# Predictions of a model fitted to DFT for materials that may not exist (not calculations)

Formula; Symmetry; Theory; Hole effective mass m_h* [m_0]
Ba5Sb3Cl; P63/mcm, No. 193; ML-r2SCAN+rVV10; 0.33
Sr6Si2SbP3O19; P21/c, No. 14; ML-r2SCAN; 13.0
ZnGe4Se2I4Cl2; P-4, No. 81; ML-r2SCAN+rVV10; 1.13
B16H8S4Se4; P21212, No. 18; ML-r2SCAN+rVV10; 1.84
MoK2O2S2; C2/c, No. 15; ML-r2SCAN+rVV10; 1.93
ScNaTe2; P63/mmc, No. 194; ML-r2SCAN+rVV10; 0.48
Rb2Na2TeS; P4mm; ML-r2SCAN+rVV10; 1.68
CoAc2NaO6; I4/mmm, No. 139; ML-r2SCAN+U; 2.90
Ag2CsPS4; I222, No. 23; ML-r2SCAN+rVV10; 0.68
SmBS3; Pnma, No. 62; ML-r2SCAN; 1.00
Ca2O3H3Cl; Pnma, No. 62; ML-r2SCAN; 4.7
Ba2Ge; Fm-3m; ML-r2SCAN; 0.87
CaNiF4; Cmc21; ML-r2SCAN; 16.9
SrTi2F10; Imm2; ML-r2SCAN; 10.7
BiTlNaLi; R3m, No. 160; ML-r2SCAN+rVV10; 0.235
Dy2Al2S5O; I41md; ML-r2SCAN+rVV10; 0.94